Surrogate-model predictions (not first-principles results).

Calculations on cubic Bi2MgO4 (Fd-3m) with ML-HSE06 yield an estimated bandgap energy of 2.96 eV. Calculations on FePO4 (I41/amd) with ML-HSEsol (remark: without LO-TO splitting) yield a highest Γ-point phonon frequency of 1141 cm^-1.